ML estimates for materials that may not exist (not first-principles results).

With ML-r2SCAN, we obtain for Al2O3 with a La3Pd metal gate (remark: a learned potential made the glass; this method failed a lab check) a WF_eff of 3.40 eV.

Calculations on PtRh3Ge2 (P-62m) with ML-r2SCAN yield a heat of formation of -0.41 eV atom⁻¹.

With ML-PBEsol, we obtain for the (1 0 4) face of ScTl (P4/mmm) a surface energy σ of 1.04 J/m2.

Calculations on SrErNi3B2P (P-6m2) with ML-r²SCAN+rVV10 yield an unscreened plasma frequency of 4.06 eV.

Calculations on Mn2PtSe2S4 (P1) with ML-r2SCAN yield a r2SCAN-BTE orientationally averaged lattice thermal conductivity at 300 K in the isotopically pure limit of 18.5 W m⁻¹ K⁻¹.

Calculations on Y2Nb2O7Cl2 (C2/m) with ML-r2SCAN yield an effective mass of a hole (m*h) of 2.45 mₑ.

Calculations on Sr2PoAlO6 (R-3) with ML-HSE06 yield an estimated Eg of 0.03 eV.

Calculations on the (1 0 1) face of LiMg2AlS4 (I-4) with ML-r2SCAN yield a surface energy σ of 0.76 J/m2.

With ML-r2SCAN, we obtain for amorphous Nb92Mg8 oxide (remark: a learned potential made the glass) a total dielectric constant (electronic + ionic) of 23.1.

Calculations on CdBO2(OH) (P21/c) with ML-r2SCAN yield an estimated Eg of 3.39 eV.

Calculations on Ca3La2Zn11Au2 (P21/m) with ML-r2SCAN yield an estimated Eg of 0.00 eV.

With ML-r2SCAN, we obtain for SiO2 with a Cr3In metal gate (remark: a learned potential made the glass; this method failed a lab check) a WF_eff of 4.17 eV.

Calculations on the (3 1 0) face of Zn4(P2Te6)3 (C2/m) (from the bulk band edges) with ML-r²SCAN+rVV10 yield an E_vac − E_VBM of 5.15 eV.

With ML-HSE06, we obtain for Ti2PtO6 (Fddd) an estimated Eg of 2.34 eV.

With ML-HSE06 + SOC, we obtain for the junction between In0.5Ga0.5As and GaAs0.25Sb0.75, strained to InP (001) (remark: this method failed a lab check) a conduction-band edge of GaAs0.25Sb0.75 above that of In0.5Ga0.5As of 0.61 eV.

With ML-r2SCAN, we obtain for Ta3Mo3Mg4 (Amm2) an unscreened plasma frequency of 3.20 eV.